Q: What does ML-r2SCAN+U give for SrNdMnRuO6 [P21] (remark: 4f moments left out)?
A: The volume magnetization μ<sub>0M</sub> is 0.247 T.

Task: estimate the ML-r²SCAN result for TiMnAl [P6<sub>3</sub>/mmc, no. 194].
Answer: volume magnetization μ<sub>0M</sub> 0.527 T